Estimates, from a fitted model

# ML-estimated bandgap [electron volts]; ML-estimated high-frequency dielectric constant; ML-estimated point of fusion [kelvin]; ML-estimated bulk modulus [gigapascals]
VHo3O7 | 2.6 4.42 2000 143
Hf3ZnCs2Se8 [#19] | 1.7 5.7 1400 27.1
Eu0.94ZrFe0.06S3 | 1.1 8.3 1700 71
AlFeBi2O6 | 2.4 5.4 1400 102
Hf0.99Mn0.01S2 | 2.0 7.1 1800 38.4
Cs2HfW0.15Mo2.85O12 | 3.4 3.42 1300 34.5
RbAsSe6 | 1.8 6.4 650 13.7
Pt3K2Se4 | 1.6 6.9 1100 22.1